# Approximate values from a learned model for possibly hypothetical materials (not first-principles results)

crystal	symmetry	functional	result
intermetallic PdAgBiY	Pmmm	ML-DFT-r2SCAN	transverse sound velocity 1.7 km s⁻¹
Gd6SiSb2	P-62m	ML-DFT-r2SCAN	largest atomic magnetic moment 7 Bohr magnetons